These calculated values have been blurred a little, so none is exact

Calculations on the nitrogen interstitial next to the nitrogen interstitial in monoclinic HfO2 in P21/c, #14 with approximate DFT-HSE06 yield a (0/-) CTL above the VBM of 3.83 eV.